Machine-learning estimates, not calculations

rutile TiO2, substitutional iron on the titanium sublattice beside a bromine atom occupying an oxygen site by surrogate HSE06 (remark: shallow levels aren't counted) => 0/-1 thermodynamic level below the CBM 0.41 eV
α-quartz SiO2, +1 state of the H interstitial by ML-predicted HSE06 => long-range migration barrier 0.42 eV
diamond cubic Si (Fd-3m), Be substituting for Si paired with interstitial C by ML-HSE06 => binding energy (Fermi level at the valence band's top) 2.46 eV
fluorite CaF2, nearest-neighbour pair of the Mn_i defect and Mg substituting for Ca by ML-HSE06 (remark: shallow levels aren't counted) => transition level for +2/+1 relative to the VBM 4.37 eV